Estimates for ideal, clean interfaces

Bi (0001)/TaB (111) (CrB type) interface by surrogate r²SCAN+rVV10 (remark: this method has passed no lab check, and failed one on pairs that react) => work of separation 1.19 J/m²
Td-TaIrTe4 (001)/TiSi2 (010) (Cmcm) interface by surrogate r²SCAN+rVV10 => work of separation 1.18 J/m²
Fm-3m Mg2Si(110) on P42/mnm CoF2(100) by surrogate r²SCAN+rVV10 => work of separation 1.68 J/m²
spinel ZnCr2O4 (100)/hexagonal InN (11-20) interface by surrogate r²SCAN+rVV10 => work of separation 2.28 J/m²
Co(0001) on Hf-ended SrHfO3(101) (orthorhombic perovskite structure) by surrogate r²SCAN+rVV10 (remark: this method failed a lab check: a work of adhesion's change between two substrates) => work of separation 1.67 J/m²
C2/m Pt3Si(10-1) on Pm-3m SmRh(110) by surrogate r²SCAN+rVV10 => work of separation 3.22 J/m²
full-Heusler Co2FeAl (111)/TiSi2 (001) (Cmcm) interface by surrogate r²SCAN+rVV10 => work of separation 4.18 J/m²
Ca (001)/YVO4 (110) (zircon type) interface by surrogate r²SCAN+rVV10 (remark: this method failed a lab check: a work of adhesion's change between two substrates) => work of separation 1.33 J/m²
Fm-3m Pb(100) on P4/nmm TaMoN(001) by surrogate r²SCAN+rVV10 => work of separation 1.13 J/m²
inverse perovskite Ti3AlN (100)/CaF2-type NiSi2 (110) interface by surrogate r²SCAN+rVV10 => work of separation 2.79 J/m²
Fd-3m LaMg2(111) on P6/mmm TaB2(0001) by surrogate r²SCAN+rVV10 => work of separation 3.86 J/m²
P-3m1 TiTe2(0001) on I4/mmm WSi2(110) by surrogate r²SCAN+rVV10 => work of separation 1.05 J/m²
413 MAX phase AlTi4N3 (0001)/tetragonal FePt (100) interface by surrogate r²SCAN+rVV10 => work of separation 5.01 J/m²
antifluorite Rh2P (100)/tetragonal TiAlN2 (110) [rock salt (100)] interface by surrogate r²SCAN+rVV10 => work of separation 3.31 J/m²
face-centered cubic Au (111)/triclinic Mg2V2O7 (001) interface by surrogate r²SCAN+rVV10 (remark: this method failed a lab check: work of separation) => work of separation 0.51 J/m²
Pmc21 ScAlN2(010) [wurtzite (10-10)] on I-42d CuAlTe2(110) by surrogate r²SCAN+rVV10 => work of separation 1.25 J/m²
Pm-3m PaIr3(100) on Pn-3m Cu2O(110) by surrogate r²SCAN+rVV10 (remark: this method failed a lab check: work of separation) => work of separation 2.74 J/m²
cubic Ir (111)/cubic LaH2 (111) interface by surrogate r²SCAN+rVV10 => work of separation 3.63 J/m²
tetragonal Co2B (110)/tetragonal CuAu (110) interface by surrogate r²SCAN+rVV10 => work of separation 3.54 J/m²
C15 PrPt2 (111)/pyrite-type PdSb2 (111) interface by surrogate r²SCAN+rVV10 => work of separation 2.79 J/m²
tetragonal Ba2SnO4 (001)/cubic PbS (110) interface by surrogate r²SCAN+rVV10 => work of separation 0.54 J/m²
tetragonal CuInSe2 (101)/tetragonal ZnSnAs2 (101) interface by surrogate r²SCAN+rVV10 => work of separation 0.82 J/m²
D019 Ti3Al (0001)/hexagonal MoS2 (0001) interface by surrogate r²SCAN+rVV10 (remark: this method failed a lab check: work of separation) => work of separation 1.73 J/m²
CuAu (101)/OsO2 (110) (rutile type) interface by surrogate r²SCAN+rVV10 (remark: this method has passed no lab check, and failed one on pairs that react) => work of separation 1.59 J/m²